Surrogate-model predictions

{"formula": "GaP", "sg": "F-43m", "case": "diffusion of interstitial Sb, zinc-blende, 3+ charge state", "xc": "ML-DFT (r2SCAN)", "migration barrier [eV]": 1.66}
{"formula": "SiC", "sg": "P63mc", "case": "Nb migration by the vacancy mechanism, 4H, on C's site, paired with a vacancy of C, charge -2", "xc": "ML-DFT (r2SCAN)", "migration barrier [eV]": 3.82}
{"formula": "BN", "sg": "F-43m", "case": "K migration by the interstitial mechanism, zinc-blende, charge +1", "xc": "surrogate DFT (r2SCAN)", "migration barrier [eV]": 1.6}
{"formula": "ZnO", "sg": "P63mc", "case": "diffusion of interstitial As, wurtzite, 5+ charge state", "xc": "ML-estimated DFT (r2SCAN)", "migration barrier [eV]": 2.04}
{"formula": "WSe2", "sg": "P63/mmc", "case": "diffusion of interstitial As, bulk 2H, 3+ charge state", "xc": "ML-predicted hybrid DFT (HSE06)", "migration barrier [eV]": 1.48}
{"formula": "TiO2", "sg": "P42/mnm", "case": "F migration by the interstitial mechanism, rutile, charge -1", "xc": "surrogate hybrid DFT (HSE06)", "migration barrier [eV]": 0.61}
{"formula": "HfO2", "sg": "P21/c", "case": "diffusion of interstitial Co, monoclinic, 1+ charge state", "xc": "ML-hybrid DFT (HSE06)", "migration barrier [eV]": 2.99}